# Output of a DFT surrogate (not simulated directly)

Crystal	Space group	Functional	Estimated band gap [eV]
trigonal MnCo₄Ru₂B₅	P3̄m1, No. 164	ML-r2SCAN meta-GGA	0.00